Surrogate-model predictions

Cmcm Fe3Al2Si4(010) on Pm-3m RbGeI3(110); estimated r²SCAN+rVV10 (remark: this method failed a lab check: work of separation); W_sep 1.17 J/m^2
Pm-3m Sr3SnO(100) on R-3c InF3(10-11); estimated r²SCAN+rVV10 (remark: this method failed a lab check: work of separation); W_sep 2.89 J/m^2
Ibam SiS2(010) grown on Pm-3m TlBr(110); estimated r²SCAN+rVV10; W_sep 0.25 J/m^2
Im-3m Mo(100) grown on Fm-3m Al(110); estimated r²SCAN+rVV10; W_sep 4.58 J/m^2
Ni(001) on MoN-ended MoN(11−20) (δ-MoN structure); estimated r²SCAN+rVV10 (remark: this method has passed no lab check, and failed one on pairs that react); W_sep 3.78 J/m^2
Fd-3m C(110) grown on P-62m CaAgAs(0001); estimated r²SCAN+rVV10; W_sep 1.56 J/m^2
Pm-3m HoTl(111) grown on Pnma GdAlO3(110); estimated r²SCAN+rVV10 (remark: this method failed a lab check: work of separation); W_sep 2.06 J/m^2
P63/mmc NiSb(10-11) grown on P4/mmm MnPd(110); estimated r²SCAN+rVV10; W_sep 2.83 J/m^2
P-3m1 SrMg2As2(0001) grown on Fm-3m LaN(100); estimated r²SCAN+rVV10; W_sep 1.25 J/m^2
P6/mmm LaCu2(10-10) grown on P-4m2 InGaAs2(100) [zincblende (110)]; estimated r²SCAN+rVV10 (remark: this method failed a lab check: work of separation); W_sep 2.02 J/m^2
Fm-3m YSb(100) grown on F-43m HfPdSn(100); estimated r²SCAN+rVV10 (remark: this method failed a lab check: work of separation); W_sep 2.3 J/m^2
P42/mnm Ti2N(111) on Pnma PtGe(011); estimated r²SCAN+rVV10; W_sep 3.22 J/m^2
P63/mmc Ti2AlN(0001) grown on P-6m2 WC(11-20); estimated r²SCAN+rVV10; W_sep 6.24 J/m^2
Ir(111) on Si3N4(10−10) (α-silicon nitride structure); estimated r²SCAN+rVV10 (remark: this method failed its lab check); W_sep 2.59 J/m^2
P63/mmc ZrNi3(10-10) grown on P63/mmc AlTi4N3(0001); estimated r²SCAN+rVV10; W_sep 5.17 J/m^2
Fm-3m TaN(100) grown on C2/m In2Ge2O7(111); estimated r²SCAN+rVV10 (remark: this method failed a lab check: work of separation); W_sep 2.17 J/m^2